ML estimates for known or invented materials

[ML-r²SCAN+rVV10 with HSE06 band edges] Au(001) on Si-ended La2SiO5(010) (X1 oxyorthosilicate structure): n-SBH = 3.0 eV
[ML-r²SCAN+rVV10 with HSE06 band edges] NiAl (110)/α-cristobalite-type SiO2 (001): n-SBH = 3.2 eV
[ML-r²SCAN+rVV10 with HSE06 band edges] Tl (0001)/LaInO3 (001): n-SBH = 1.5 eV
[ML-r²SCAN+rVV10 with HSE06 band edges] Sn (100)/BaO-terminated BaTiO3 (001): n-SBH = 1.2 eV
[ML-r²SCAN+rVV10 with HSE06 band edges] Ir (111)/Ta2O5 (111): n-SBH = 1.6 eV
[ML-r²SCAN+rVV10 with HSE06 band edges] V (110)/CaO (001): n-SBH = 1.3 eV
[ML-r²SCAN+rVV10 with HSE06 band edges] Ti (0001)/Ta2O5 (110): n-SBH = 0.6 eV
[ML-r²SCAN+rVV10 with HSE06 band edges] Os (0001)/SnO2 (100): n-SBH = 0.2 eV
[ML-r²SCAN+rVV10 with HSE06 band edges] Os (0001)/anatase-type TiO2 (101): n-SBH = 0.3 eV
[ML-r²SCAN+rVV10 with HSE06 band edges] Ga (010)/Ca-terminated CaZrO3 (010): n-SBH = 1.6 eV
[ML-r²SCAN+rVV10 with HSE06 band edges] CuPd (110)/LiF (001): n-SBH = 6.4 eV
[ML-r²SCAN+rVV10 with HSE06 band edges] Rh (001)/diamond-type C (110): n-SBH = 4.1 eV